crystal & symmetry & system & functional & remark & ionization energy [eV] \\
\hline
NaNdTe2 & R-3m & (01-18) surface, from the bulk band edges & ML-HSE06 & 4f levels left out & 5.1 \\
Ba₃SrO₄ & Pm-3m & (110) slab, from the bulk band edges & ML-HSE06 & - & 3.7 \\